Surrogate-model predictions

germanium (Ge), Se on a lattice site paired with Si on a lattice site by ML-estimated HSE06 => binding energy Eb for n-type limit, EF = Ec (energy cost of separating the pair) 0 eV